Estimates, from a fitted model

ML-estimated energy gap [eV]:
B3CsO6Zn 5.64
As4BiCs5Se12 1.42
Dy3Ge2IO8 4.27
AgAlGe5Se12 1.88
NiS0.9O0.1 0.58
La7S16SbSe2Zr3 1.76
Sc2B(PO4)3 6.61
BaRh4S8 0.94